Estimates from a network trained on simulations for known or invented materials.

According to ML-DD-RSH-CAM, an As antisite on the S site in As1 Cu1 In2 S2 (space group I-4m2, #119) (remark: further charges may be stable) has an acceptor level (−/0) above E$_{v}$ of 0.92 eV.

At the ML-HSE06 hybrid DFT level, Co on Zn's site in CaZn2Sb2 (space group P-3m1) (remark: further charges may be stable) shows an acceptor level (−/0) above E$_{v}$ of 0.22 eV.

At the ML-r²SCAN with HSE06 band edges level, B on Ag's site in AcAgO2 (space group R-3m) (remark: further charges may be stable) shows an acceptor level (−/0) above E$_{v}$ of 3.22 eV.

At the ML-r²SCAN+rVV10 with HSE06 band edges level, N incorporated on the S sublattice in S2 Sn1 Tl1 (space group Pnma, #62) (remark: further charges may be stable) shows an acceptor level (−/0) above E$_{v}$ of 0.27 eV.

According to ML-r²SCAN with HSE06 band edges, Nb incorporated on the W sublattice in La2 O9 W2 (space group P-1, #2) (remark: further charges may be stable) has an acceptor level (−/0) above E$_{v}$ of 0.95 eV.

According to ML-HSE06 hybrid DFT, C incorporated on the N sublattice in Al7 N8 Sc1 (space group Cm, #8) (remark: further charges may be stable) has an acceptor level (−/0) above E$_{v}$ of 1.87 eV.

According to ML-r²SCAN with HSE06 band edges, a missing Be atom in As2 Be1 Sn1 (space group P3, #143) (remark: further charges may be stable) has an acceptor level (−/0) above E$_{v}$ of 0.19 eV.

At the ML-DD-RSH-CAM level, Ni incorporated on the Na sublattice in As1 Cd1 Na1 (space group P6$_{3}$mc, #186) (remark: further charges may be stable) shows an acceptor level (−/0) above E$_{v}$ of 1.07 eV.

According to ML-r²SCAN+rVV10 with HSE06 band edges, Zr incorporated on the Y sublattice in Ag1 Te2 Y1 (space group P-42$_{1}$m, #113) (remark: further charges may be stable) has an acceptor level (−/0) above E$_{v}$ of 1.39 eV.

At the ML-HSE06 hybrid DFT level, Sn incorporated on the P sublattice in Al1 Ge1 P1 (space group P3m1, #156) (remark: further charges may be stable) shows an acceptor level (−/0) above E$_{v}$ of 0.34 eV.

At the ML-r²SCAN with HSE06 band edges level, C on O's site in Li3Mg2TaO6 (space group C2/m) (remark: further charges may be stable) shows an acceptor level (−/0) above E$_{v}$ of 3.05 eV.

At the ML-HSE06 hybrid DFT level, F incorporated on the S sublattice in palladium thiophosphate (Pd$_{3}$P$_{2}$S$_{8}$) (space group P-3m1, #164) (remark: further charges may be stable) shows an acceptor level (−/0) above E$_{v}$ of 2.13 eV.

According to ML-r²SCAN with HSE06 band edges, Na incorporated on the Ca sublattice in calcium sulfate (CaSO$_{4}$) (space group Cmcm, #63) (remark: further charges may be stable) has an acceptor level (−/0) above E$_{v}$ of 1.64 eV.

According to ML-r²SCAN+rVV10 with HSE06 band edges, V on In's site in In3AsSe6 (space group P-1) (remark: further charges may be stable) has an acceptor level (−/0) above E$_{v}$ of 1.09 eV.

At the ML-HSE06 hybrid DFT level, P incorporated on the Tl sublattice in Cu1 Mn1 Se2 Tl1 (space group I-4m2, #119) (remark: further charges may be stable) shows an acceptor level (−/0) above E$_{v}$ of 1.27 eV.

At the ML-r²SCAN with HSE06 band edges level, Cl incorporated on the O sublattice in Ga4 O8 Si1 (space group C2/m, #12) (remark: further charges may be stable) shows an acceptor level (−/0) above E$_{v}$ of 4.04 eV.

According to ML-r²SCAN+rVV10 with HSE06 band edges, N incorporated on the S sublattice in Al2 Cu2 S1 Te3 (space group C2, #5) (remark: further charges may be stable) has an acceptor level (−/0) above E$_{v}$ of 0.07 eV.

According to ML-r²SCAN with HSE06 band edges, Al incorporated on the Ti sublattice in potassium metatitanate (K$_{2}$TiO$_{3}$) (space group Cmcm, #63) (remark: further charges may be stable) has an acceptor level (−/0) above E$_{v}$ of 1.62 eV.

According to ML-HSE06 hybrid DFT, N incorporated on the O sublattice in Ba1 Nb2 O7 Zn1 (space group Ama2, #40) (remark: further charges may be stable) has an acceptor level (−/0) above E$_{v}$ of 1.49 eV.

At the ML-HSE06 hybrid DFT level, Ge incorporated on the Bi sublattice in vacancy-ordered layered perovskite cesium bismuth bromide (remark: further charges may be stable) shows an acceptor level (−/0) above E$_{v}$ of 1.39 eV.

According to ML-HSE06 hybrid DFT, Mg on Ga's site in In7GaP8 (space group F-43m) (remark: further charges may be stable) has an acceptor level (−/0) above E$_{v}$ of 0.04 eV.

According to ML-r²SCAN+rVV10 with HSE06 band edges, interstitial Bi in Ba5 Bi3 F1 (space group I4/mcm, #140) (remark: further charges may be stable) has an acceptor level (−/0) above E$_{v}$ of 0.22 eV.

At the ML-DD-RSH-CAM level, a missing O atom in La1 O6 Y3 (space group Ia-3, #206) (remark: further charges may be stable) shows an acceptor level (−/0) above E$_{v}$ of 6.06 eV.

At the ML-HSE06 hybrid DFT level, Cd vacancy in Be2Cd2TeSe3 (space group C2) (remark: further charges may be stable) shows an acceptor level (−/0) above E$_{v}$ of 0.67 eV.

At the ML-r²SCAN with HSE06 band edges level, interstitial Zn in Be4 Se11 Ti2 Zn2 (space group Fdd2, #43) (remark: further charges may be stable) shows an acceptor level (−/0) above E$_{v}$ of 1.63 eV.

According to ML-HSE06 hybrid DFT, N incorporated on the O sublattice in stillwellite-type barium borophosphate (remark: further charges may be stable) has an acceptor level (−/0) above E$_{v}$ of 2.22 eV.

According to ML-r²SCAN+rVV10 with HSE06 band edges, N incorporated on the Te sublattice in Cd1 Cu2 Sn1 Te4 (space group I-42m, #121) (remark: further charges may be stable) has an acceptor level (−/0) above E$_{v}$ of 0.02 eV.

At the ML-HSE06 hybrid DFT level, Fe incorporated on the Zn sublattice in As3 Sb1 Si2 Zn2 (space group C2, #5) (remark: further charges may be stable) shows an acceptor level (−/0) above E$_{v}$ of 1.08 eV.

At the ML-r²SCAN with HSE06 band edges level, Ge on As's site in FeAs4 (space group C2221) (remark: further charges may be stable) shows an acceptor level (−/0) above E$_{v}$ of 0.31 eV.

At the ML-DD-RSH-CAM level, Li incorporated on the Mg sublattice in Al1 Cu1 Mg2 Se4 (space group I-42m, #121) (remark: further charges may be stable) shows an acceptor level (−/0) above E$_{v}$ of 1.36 eV.

According to ML-r²SCAN with HSE06 band edges, Sn incorporated on the Si sublattice in silicon triboride (SiB$_{3}$) (space group Imma, #74) (remark: further charges may be stable) has an acceptor level (−/0) above E$_{v}$ of 2.04 eV.

At the ML-HSE06 hybrid DFT level, Cr incorporated on the Sc sublattice in Ga5 O12 Sc3 (space group Ia-3d, #230) (remark: further charges may be stable) shows an acceptor level (−/0) above E$_{v}$ of 3.72 eV.